Surrogate-model predictions

At the estimated HSE06 level, niobium at a hafnium site next to a hydrogen interstitial in HfO2 (space group Pca21) (remark: shallow levels aren't counted) shows a position of the -3/-4 level above the VBM of 5.86 eV.
At the ML-estimated HSE06 level, the La_Al substitutional defect and Y on the Al sublattice on neighbouring sites in wurtzite AlN shows a defect-pair binding energy for La_Al(+1) + Y_Al(0) → La_Al–Y_Al(+1) of 0.04 eV.
At the ML-predicted HSE06 level, a complex of substitutional La on the In site and Sn on the In sublattice at nearest-neighbour separation in InGaZnO4 (space group P2/m) (an ordered alloy) shows a binding energy (positive if they attract) (between neutral defects) of 0.05 eV.
At the ML-predicted HSE06 level, Ge on Hf's site next to interstitial F in HfSiO4 (space group I41/amd) shows a reaction energy gain for Ge_Hf(0) + F_i(-1) → Ge_Hf–F_i(-1) of 0.29 eV.
At the surrogate HSE06 level, the first-neighbour pair formed by a single B atom replacing Zr and Na at a site normally held by Zr in baddeleyite (ZrO2) shows a neutral binding energy of 2.29 eV.
According to ML-HSE06, a F_i interstitial beside S on the O site in argutite (GeO2) has a binding energy with the Fermi level at mid-gap of 0.33 eV.
According to ML-predicted HSE06, interstitial O paired with the Sc_Hf substitutional defect at nearest-neighbour distance in HfZrO4 (space group Pc) (an ordered alloy) has a binding energy (positive if they attract) (Fermi level at the conduction band's bottom) of -0.04 eV.
At the ML-r2SCAN level, the S interstitial carrying total charge -2 in LiTaO3 (rhombohedral) shows a hopping barrier for long-range diffusion of 1.23 eV.
According to estimated HSE06, the Co_i-Cr_i pair in α-Al2O3 has a binding energy, neutral complex from neutral partners of 1.1 eV.
At the estimated HSE06 level, a single I atom replacing N next to an empty N lattice site in bulk hexagonal BN shows an energy lowering upon pairing, I_N(0) + v_N(-1) → I_N–v_N(-1) of 2.09 eV.
At the ML-estimated HSE06 level, In at a Mg site next to Se on the O site in rock-salt MgO (remark: shallow levels aren't counted) shows a ε(+1/0) − E_V of 5.94 eV.
At the estimated HSE06 level, Cr migration by the vacancy mechanism in SiC (space group F-43m) (3C, on C's site, paired with a vacancy of C, charge 0) shows an activation energy for migration of 5.78 eV.
According to ML-predicted HSE06, the 1NN complex of an extra F atom between lattice sites with a single La atom replacing Ga in zinc-blende GaP (space group F-43m) has a fixed-charge binding energy for La_Ga(0) + F_i(-1) → La_Ga–F_i(-1) of 0.52 eV.
At the ML-estimated HSE06 level, the K_Ga-O_As complex in ZB GaAs (remark: shallow levels aren't counted) shows a ε(+1/0) measured down from the conduction band edge of 1.2 eV.
According to ML-estimated HSE06, a nearest-neighbor pair of a N atom occupying an O site and Ag replacing a Si atom in alpha-quartz SiO2 (space group P3221) has a binding energy (positive if they attract) (Ag_Si(-2) + N_O(-1) → Ag_Si–N_O(-3)) of -0.41 eV.
According to ML-estimated HSE06, the Ag_In-La_In complex in zinc-blende InP has a fixed-charge binding energy for Ag_In(-1) + La_In(0) → Ag_In–La_In(-1) of 0.11 eV.
At the ML-predicted HSE06 level, a complex of Mo at a Ga site and an extra, interstitial O atom in β-Ga2O3 (remark: shallow levels aren't counted) shows a thermodynamic charge transition level (0/-1) from the valence band of 3.08 eV.
According to ML-estimated HSE06, the Na_W-V_S pair in tungstenite (WS2) (space group P63/mmc) (remark: shallow levels aren't counted) has a 0/-1 level relative to the VBM of 0.08 eV.
According to ML-estimated HSE06, beryllium on the carbon site next to a chlorine atom at an interstitial site in cubic diamond (C) (remark: shallow levels aren't counted) has a ε(0/-1) above the valence band maximum of 2.09 eV.